Properties predicted by machine learning for possibly hypothetical materials.

We ran ML-r2SCAN on LaZnGa (P63/mmc) and found that its mean atomic volume is 23.6 Å³ per atom.
When Cu11Zn4O15 (Pmm2) is calculated with ML-r2SCAN+U, the estimated Eg (direct) is 1.21 eV.
When TaPtAs (F-43m) is calculated with ML-r2SCAN, the electronic polarizability volume is 12.4 Å³ per formula unit.
When Rb2Pt(OH)6 (P-3) is calculated with ML-r2SCAN+rVV10 and r2SCAN, the hole polaron effective mass is 16.5 m_0.